Estimates, from a fitted model

Columns: ML-estimated band gap [eV]; ML-estimated volume per atom [Å³ per atom]; ML-estimated incompressibility [GPa]; ML-estimated thermal conductivity [W/mK]; ML-estimated formation enthalpy [eV/atom]
BeS0.85Te0.15 3.58 15.56 95 22.8 -1.08
MnPbS3 1.06 21.5 44.9 1.06 -0.59
NaIn2Se3Cl 2.32 27.4 25.7 0.91 -0.98
Cs2AgScI6 (space group Fm-3m) 2.65 41.0 16.5 0.371 -1.40
BaCu0.9Mn0.1SeF (space group P4/nmm) 2.60 20.4 59 1.46 -2.24
Cu0.75Pb0.25N3 2.79 14.66 20.6 2.28 0.68
As3H2O9Rb (space group P-1) 4.81 13.01 38.2 2.19 -1.49
Sn3Cr2(PO4)4 2.56 13.31 43.2 1.79 -2.23